Estimates, from a fitted model

ML-estimated mean atomic volume [Å³]:
SmBRh0.6Ru0.4 = 16.14
Rb2MnCr2O6 = 14.22
As15Si2Ir5 = 17.97
Hf0.6Ti0.4O2 = 11.35
Mn3IrSn = 15.33
Cs2Ba4Au = 61.3
CsInAgF6 = 17.32
SrV2Cu2O8 = 12.98
Cs2LiFeCa6N6 = 19.62
Cd3SO6 = 13.28
ScRu4NO10 = 11.15
La3Pb = 33.8
SrNd2NiO5 (No. 62) = 13.98
CsSr3Mg3H13 = 13.80
In2Cu2GeSe6 = 24.3
EuH4Li6N2O7 = 10.11
Ba1.01Te0.55Se0.45 = 39.3
BTeBr = 28.3
Sc2ZnTiO6 (No. 14) = 10.74
R-3m Er0.92V0.08HCl = 17.77
K3Mo2BrO7 (No. 194) = 19.04
BaH9C5I2N3 = 14.78
Ag16H4F6N2O2 = 14.13
TbOs2Sn0.2Si1.8 = 16.88
Tb3Al = 27.2
BaGd2CoS5 = 22.6
KLiCaSi4O11 = 13.34
Eu3Si2P4 = 23.3
CaMnN2 = 11.98
Cs7Se2Ag2F5 = 30.7
Ca3Ru2O9 = 12.08
Cu3Ag2Sb7Cd3S16 = 22.5